Estimates, from a fitted model

# ML-estimated band gap [electron volts]
Ca3Cl2Mg2O4: 6.24
Rh0.8Ir0.2N3: 1.67
Ba2PSbSe5 (space group P21, monoclinic): 1.75
In0.9Al0.1Sb (space group F-43m, cubic): 0.38
Sn0.08Te0.1Pb0.9Se0.92: 0.17
Cu2F2O3S: 3.37
Be2Eu2O7Si: 3.47
Ba2O6PdTi: 1.80